Estimates, from a fitted model

# ML-estimated C_13 [GPa]; ML-estimated total thermal conductivity [W/(cm K)]; ML-estimated linear thermal expansion coefficient [10⁻⁶/K]
EuGeRu 41 0.09 13
LaCrGa3As3O15 72 0.028 6.6
Si3O4 36 0.08 8
GaVO4 80 0.039 7.5
MgSnF4 28 0.017 18
Ba3Y10Ru6O30 100 0.023 9
SeSiO4 25 0.043 17
Rb8MnO6 18 0.011 26
Cu2SiO4 (R-3) 90 0.050 7.8
Al0.06Sc0.94N 100 0.13 9
Ga0.72Sc0.28As 46 0.047 7.3
Rb4Na3Cr3Te8 13 0.0061 27
Y0.15Er0.85Al3 44 0.34 15
CS (P63/mmc) 1.8 0.077 28
ErNi2Zn2N (I4/mmm) 100 0.24 12
BaPrSi4N7 100 0.047 5.6